Surrogate-model predictions

formula, method, remark, result
Hf2S (0001) [P6_3/mmc]/Ag2BaS2 (0001) [P-3m1], surrogate r2SCAN+rVV10, this method failed a lab check: work of separation, work of separation per unit area 2.21 J m⁻²
NbSi2 (10-10) [P6_222]/IrO2 (110) [P4_2/mnm], surrogate r2SCAN+rVV10, -, work of separation per unit area 3.79 J m⁻²
Zr2Se (100) [Pnnm]/ZrN (100) [Fm-3m], surrogate r2SCAN+rVV10, -, work of separation per unit area 1.46 J m⁻²
Cu3Au (100) [Pm-3m]/Rh (110) [Fm-3m], surrogate r2SCAN+rVV10, -, work of separation per unit area 4.33 J m⁻²
V3Sb (100) [Pm-3n]/Ga2O3 (10-11) [R-3c], surrogate r2SCAN+rVV10, this method failed a lab check: work of separation, work of separation per unit area 3.04 J m⁻²
SrZn2P2 (0001) [P-3m1]/K2SnCl6 (111) [Fm-3m], surrogate r2SCAN+rVV10, -, work of separation per unit area 0.4 J m⁻²
TiIr3 (110) [Pm-3m]/CaCN2 (11-20) [R-3m], surrogate r2SCAN+rVV10, this method failed a lab check: work of separation, work of separation per unit area 1.19 J m⁻²
La (0001) [P6_3/mmc]/La3TaO7 (110) [Cmcm], surrogate r2SCAN+rVV10, this method failed a lab check: work of separation, work of separation per unit area 1.38 J m⁻²
Na (110)/LaGaO3 (120) (orthorhombic perovskite type), surrogate r2SCAN+rVV10, this method failed a lab check: a work of adhesion's change between two substrates, interface separation energy 0.92 J m⁻²
PtGe2 (010) [Pnnm]/Ni3P (100) [I-4], surrogate r2SCAN+rVV10, -, work of separation per unit area 2.47 J m⁻²
ZrGeTe4 (010) [Cmc2_1]/ZnF2 (100) [P4_2/mnm], surrogate r2SCAN+rVV10, -, work of separation per unit area 0.22 J m⁻²
R-3c AlF3(10-14) on Fddd Ag2SeO4(011), surrogate r2SCAN+rVV10, -, work of separation per unit area 0.76 J m⁻²
LiCl (100) [Fm-3m]/K3AuO (110) [Pm-3m], surrogate r2SCAN+rVV10, -, work of separation per unit area 0.25 J m⁻²
Fm-3m ErAs(100) on Pm-3m CsAu(110), surrogate r2SCAN+rVV10, this method failed a lab check: work of separation, work of separation per unit area 0.64 J m⁻²
R-3m Y2C(0001) on Imma MgB7(001), surrogate r2SCAN+rVV10, this method failed a lab check: work of separation, work of separation per unit area 2.79 J m⁻²
Y2BiO2 (001) [I4/mmm]/NaHF2 (01-12) [R-3m], surrogate r2SCAN+rVV10, this method failed a lab check: work of separation, work of separation per unit area 1.23 J m⁻²